ML-r2SCAN gives Se25Sn45Te30 glass (remark: a learned potential made the glass) a zero-frequency dielectric constant of 37.8.
ML-HSE06 predicts that VCd4Li3S8 in #81 has a predicted E_gap of 1.68 eV.
ML-HSE06 gives Cr5AgO8 in #216 a predicted E_gap of 2.83 eV.
ML-r2SCAN predicts that La0.43Al0.32Ti0.25O1.625 glass (remark: a learned potential made the glass) has a ΔEf of -3.37 eV per atom.
ML-r2SCAN gives Na2HF in #166 a compression modulus of 34.2 GPa.
ML-r2SCAN gives V2SiO4 in Fd-3m a compression modulus of 210 GPa.
ML-r2SCAN on a learned potential's paths predicts that copper vacancy hopping in Cu2SrO2 in #141 (ion charge: 1, path: the easiest) has an activation energy for migration of 0.68 eV.
ML-HSE06 predicts that HfSc2NiO6 in #146 has a predicted E_gap of 5.41 eV.